Learned estimates of DFT results for real and hypothetical materials (not simulated directly):

ML-r2SCAN+rVV10 gives AgMg(110) on MgAl2O4(001) (spinel structure) (remark: this method failed a lab check) a separation work of 0.6 J/m^2.